Machine-learning estimates, not calculations

P4/nmm ZrSiSe(001) on P63/mmc AlTi4N3(0001) | ML-estimated r²SCAN+rVV10 | work per unit area to separate the interface into two free surfaces 2.73 J/m^2
P2/c GdTaO4(001) on Pm-3m Sr3BiN(100) | ML-estimated r²SCAN+rVV10 | work per unit area to separate the interface into two free surfaces 1.41 J/m^2
TiSi(110)/ScS(100) | ML-estimated r²SCAN+rVV10 | work per unit area to separate the interface into two free surfaces 1.28 J/m^2
TbAs(100)/SrSi6N8(100) | ML-estimated r²SCAN+rVV10 (remark: this method failed a lab check: work of separation) | work per unit area to separate the interface into two free surfaces 1.43 J/m^2
F-43m SiC(100) on P-4m2 CdZnTe2(100) [zincblende (110)] | ML-estimated r²SCAN+rVV10 | work per unit area to separate the interface into two free surfaces 2.26 J/m^2
Pnma NdScO3(101) on F-43m CdS(100) | ML-estimated r²SCAN+rVV10 | work per unit area to separate the interface into two free surfaces 1.35 J/m^2
Pm-3m CoAl(110) on P6/mmm BaAg5(0001) | ML-estimated r²SCAN+rVV10 | work per unit area to separate the interface into two free surfaces 2.38 J/m^2
Pm-3m LaPb3(111) on R-3m RbYS2(0001) | ML-estimated r²SCAN+rVV10 (remark: this method failed a lab check: work of separation) | work per unit area to separate the interface into two free surfaces 0.24 J/m^2